Values estimated by a neural network for real and hypothetical materials (not first-principles results).

tetragonal FeY$_{2}$Li$_{2}$S$_{5}$ (I4/mmm) by ML-r2SCAN -> DOS at E$_{F}$ 0.127 per eV per atom
tetragonal Hf$_{3}$Zn$_{7}$Si$_{3}$Ge$_{3}$Au$_{3}$ (I4mm) by ML-r2SCAN -> elastic tensor component C$_{12}$ 85 GPa
orthorhombic IrCuGa$_{9}$Al$_{9}$Sc$_{4}$ (Pmma) by ML-r2SCAN -> spectral width of the hyperbolic regime 0.000 eV
monoclinic Mn$_{2}$FrP$_{6}$O$_{18}$ (C2/m) by ML-r2SCAN+U -> compressional wave velocity 4.72 km/s
tetragonal SnSbTe$_{2}$ (P4bm) by ML-r2SCAN+rVV10 -> E$_{coh}$ per atom 2.92 eV per atom
orthorhombic ZrKRb$_{2}$SF$_{5}$ (Fmm2) by ML-r2SCAN -> E-modulus 30.6 GPa
orthorhombic Rh$_{2}$BaAs (Pmmn) by ML-r2SCAN+rVV10 -> SOC-corrected formation energy -0.72 eV per atom
Hf2ZnLa3 (Cmmm) by ML-r2SCAN -> net spin moment 0.001 μB/atom